# Surrogate-model predictions (not calculations)

Crystal & Space group & Theory & Largest intraband plasma frequency [eV] \\
\hline
Ba$_2$Pt$_2$Ga & R$\bar{3}$m, No. 166 & ML-r2SCAN+rVV10 & 4.2 \\
Y12TiN7 & I4/mmm & ML-DFT-r2SCAN & 2.4 \\
Ca4Sr2Au & C2/m & ML-DFT-r2SCAN & 2.8 \\
Ti2V3Te3S3O2 & Pmmm & ML-r2SCAN+rVV10 & 2.1 \\
Mg$_7$Al$_2$Si$_3$Ag$_2$Pd$_9$ & I4/mmm, No. 139 & ML-DFT-r2SCAN & 5.9 \\
Sc$_5$Nb & Cmmm, No. 65 & ML-DFT-r2SCAN & 2.5 \\
RhAg3 & I4/mmm & ML-DFT-r2SCAN & 4.8 \\
Y4C2PbSb & P-6m2 & ML-DFT-r2SCAN & 5.2 \\
Nb$_3$FeC & Cmcm, No. 63 & ML-DFT-r2SCAN & 2.7 \\
Ca$_2$GeAsPd$_4$ & P$\bar{3}$1m, No. 162 & ML-DFT-r2SCAN & 5.3 \\
Ba$_2$NiTiS$_5$ & Cmc2$_1$, No. 36 & ML-DFT-r2SCAN & 1.0 \\
Ir$_6$AuBi & P4/mmm, No. 123 & ML-DFT-r2SCAN & 4.9 \\
AgTi2RuIr2Al2 & P-1 & ML-DFT-r2SCAN & 3.6 \\
FeVPdAl & P4mm, No. 99 & ML-DFT-r2SCAN & 3.9 \\
ThMo$_4$Ge$_2$ & Pnnm, No. 58 & ML-DFT-r2SCAN & 3.6 \\
Sr$_2$GeSi & P2$_1$/m, No. 11 & ML-DFT-r2SCAN & 3.0 \\
Te$_2$CuPt$_7$ & P$\bar{4}$m2, No. 115 & ML-DFT-r2SCAN & 4.0 \\
Y4BiSe3 & Cmmm & ML-DFT-r2SCAN & 3.9 \\
Pd$_3$PtGe & Pnma, No. 62 & ML-DFT-r2SCAN & 3.7 \\
Mg$_4$GaPt$_3$ & Pmm2, No. 25 & ML-DFT-r2SCAN & 6.2 \\
Ta$_2$Ti$_3$Zn$_{21}$Pt$_{25}$ & Imm2, No. 44 & ML-DFT-r2SCAN & 4.1 \\
ThAu$_4$Zn$_2$Pt & P4/mmm, No. 123 & ML-DFT-r2SCAN & 5.5 \\
Mo2IrB6 & Cmce & ML-DFT-r2SCAN & 4.6 \\
Ir2VIn & P4/mmm & ML-DFT-r2SCAN & 5.2 \\
BiAs$_7$Pd$_6$Rh$_7$ & Pnma, No. 62 & ML-DFT-r2SCAN & 2.9 \\
Mg$_2$RuGe$_8$ & P4/mmm, No. 123 & ML-DFT-r2SCAN & 5.0 \\
Mg$_3$MnGa$_{12}$ & P4/mmm, No. 123 & ML-DFT-r2SCAN & 7.3 \\
Ca2Pt4CuAs3 & P-4m2 & ML-DFT-r2SCAN & 4.5 \\
Sc2TiPd & P4/mmm & ML-DFT-r2SCAN & 3.2 \\
Zr$_3$Mg$_3$Pd$_2$Ag & P$\bar{6}$2m, No. 189 & ML-DFT-r2SCAN & 4.4 \\
La$_2$AlZnPd$_2$ & Pmm2, No. 25 & ML-DFT-r2SCAN & 3.9 \\
Y$_2$NiRhGe$_4$ & Amm2, No. 38 & ML-DFT-r2SCAN & 5.6 \\